Compound & Space group & Case & Theory & Remark & Result \\
\hline
orthorhombic iron titanium tantalum oxide (FeTiTaO₆) & Pna2₁, No. 33 & (010) slab & ML-DFT-r2SCAN & - & ionization potential 7.33 eV \\
α-In₂Se₃ monolayer (octahedral In down) on a NbN(100) electrode & - & - & ML-r2SCAN+rVV10 with HSE06 band edges & this method failed a lab check & n-SBH -0.41 eV \\
rhombohedral nickel selenide (Ni₁₅Se₁₆) & R3̄m, No. 166 & (101̄4) slab & ML-RPBE & - & H adsorption energy (RPBE) 0.07 eV \\
orthorhombic neodymium yttrium silver sulfide (Nd₁₀YAgS₂₁) & P2₁2₁2₁, No. 19 & vacancy-mediated sulfur self-diffusion, ion charge: -2, path: the easiest & ML-HSE06 on a learned potential's paths & - & migration barrier 0.83 eV \\
amorphous Sb₁₉Ge₂₂Se₄₂Ga₁₇ & - & - & an ML model of a learned potential & - & density ρ 5.05 g/cm³ \\
tetragonal yttrium strontium gallium nitride (Y₂SrGaN) & P4/mmm, No. 123 & - & ML-DFT-r2SCAN & - & intraband plasma frequency 0.94 eV \\
La2SeF4 & R-3m & - & ML-r2SCAN, quasi-harmonic to first order & - & average linear CTE at 300 K (r2SCAN) 15.8 ×10⁻⁶ K⁻¹ \\
orthorhombic calcium zirconium oxide (Ca₂ZrO₄) & Pbam, No. 55 & (100) slab, from the bulk band edges & ML-DFT-r2SCAN & - & ionization potential 5.46 eV \\
CuInGeSe4 & I-4 & - & ML-DFT-r2SCAN & without LO-TO splitting & highest phonon wavenumber at q = 0 (without LO–TO splitting) 262 1/cm \\
monoclinic As₄Os₃Se₂S₄ & Cc, No. 9 & - & ML-DFT-r2SCAN & - & optical dielectric constant calculated with r2SCAN 15.9 \\
tetragonal Li₁₈Mg₃Te₁₂S & I4/mmm, No. 139 & at T = 300 K & ML-r2SCAN+rVV10 & - & kL (no isotope scattering) 1.61 W/(m K) \\
monoclinic Rb₂HoMg₂Sc₂GeF₁₉ & P2₁/c, No. 14 & - & ML-DFT-r2SCAN & - & me* 13.3 m_0 \\
Sr2Y2Se5 & Pnnm & F on Se's site, in the growth that favours it most & ML-r2SCAN with HSE06 band edges & further charges may be stable & defect formation energy E^f for a mid-gap Fermi level 0.10 eV \\
monoclinic bismuth scandium sulfide (BiScS₃) & C2/c, No. 15 & - & ML-r2SCAN+rVV10 & - & me* 0.65 m_0 \\
trigonal Ga₂SiTe₅ & P3̄m1, No. 164 & - & ML-r2SCAN+rVV10 & - & formation enthalpy -0.09 eV atom⁻¹ \\
amorphous Al₂₃S₂₆Te₅₁ & - & - & ML-r2SCAN+rVV10 & a learned potential made the glass & tensile modulus 24.0 GPa \\